Machine-learning estimates, not calculations

## P63/mmc TiSe(10-10) on Cmc21 Rb2Se3(010)
ML-predicted r2SCAN+rVV10 results
remark: this method failed a lab check: work of separation
work of separation W_sep: 0.56 J/m²

## R-3m Sb(0001) on Fm-3m ThGe(100)
ML-predicted r2SCAN+rVV10 results
work of separation W_sep: 0.8 J/m²

## P6_3/mmc PtSn(10-11)/Pnma ThSe2(001)
ML-predicted r2SCAN+rVV10 results
remark: this method failed a lab check: work of separation
work of separation W_sep: 1.51 J/m²

## Pnma Nb2C(100)/P2_1/m MoTe2(001)
ML-predicted r2SCAN+rVV10 results
work of separation W_sep: 1.77 J/m²

## Pnma Nb2C(201)/P6_3/mmc Tm(0001)
ML-predicted r2SCAN+rVV10 results
work of separation W_sep: 3.7 J/m²

## P-6m2 TaN(10-10) on Cmcm HfSi2(010)
ML-predicted r2SCAN+rVV10 results
work of separation W_sep: 2.9 J/m²

## P4/mmm TaRu(111)/I-42d MgSiAs2(001)
ML-predicted r2SCAN+rVV10 results
remark: this method failed a lab check: work of separation
work of separation W_sep: 3.53 J/m²

## P4_2/mnm IrO2(100)/R-3m RbLaS2(10-14)
ML-predicted r2SCAN+rVV10 results
remark: this method failed a lab check: work of separation
work of separation W_sep: 1.43 J/m²